- gallium(010) in contact with rock salt-structured potassium bromide (001): ML-r2SCAN+rVV10 with HSE06 band edges barrier height Φ_Bn 3.09 eV
- aluminum(111) in contact with K-ended cubic perovskite-structured potassium magnesium fluoride (001): ML-r2SCAN+rVV10 with HSE06 band edges barrier height Φ_Bn 3.66 eV
- aluminum(111) in contact with litharge-structured tin monoxide (001): ML-r2SCAN+rVV10 with HSE06 band edges barrier height Φ_Bn -0.28 eV
- Al(001) on SrO(110) (rock salt structure): ML-r2SCAN+rVV10 with HSE06 band edges barrier height Φ_Bn 0.77 eV
- palladium(111) in contact with alumina(011̄2) (corundum type): ML-r2SCAN+rVV10 with HSE06 band edges barrier height Φ_Bn 4.69 eV
- tungsten(110) in contact with wolframite-structured indium tantalate (1̄11): ML-r2SCAN+rVV10 with HSE06 band edges barrier height Φ_Bn 1.62 eV
- copper(111) in contact with scheelite-structured YLF(112): ML-r2SCAN+rVV10 with HSE06 band edges barrier height Φ_Bn 4.26 eV
- silver(001) in contact with orthorhombic perovskite-structured calcium stannate (001): ML-r2SCAN+rVV10 with HSE06 band edges barrier height Φ_Bn 0.89 eV